Output of a DFT surrogate for real and hypothetical materials (not calculations)

Calculations on In0.75Ga0.25As/In0.25Al0.75As0.8125Sb0.1875 on InP(001) with ML-HSE06+SOC yield a predicted band gap of the second layer of 1.64 eV.

Calculations on the junction between In0.0625Al0.3125Ga0.625Sb and In0.1875Al0.625Ga0.1875As0.4375Sb0.5625, pseudomorphic on InP(110) with ML-HSE06+SOC yield a predicted band gap of the second layer of 1.28 eV.

Calculations on the junction between Ge and In0.125Ga0.875P0.75Sb0.25, pseudomorphic on Si0.75Ge0.25(001) with ML-HSE06+SOC yield a predicted band gap of the second layer of 1.21 eV.

With ML-HSE06+SOC, we obtain for the junction between Al0.0625Ga0.9375P0.375Sb0.625 and AlAs0.3125Sb0.6875, pseudomorphic on In0.625Al0.375As(001) a predicted band gap of the second layer of 1.40 eV.